A Cr_Cu center in CuHg2InS4 (Pmn2_1) was studied in ML-r2SCAN with HSE06 band edges (remark: further charges may be stable), where its E(+/0) - E_VBM equals 0.73 eV.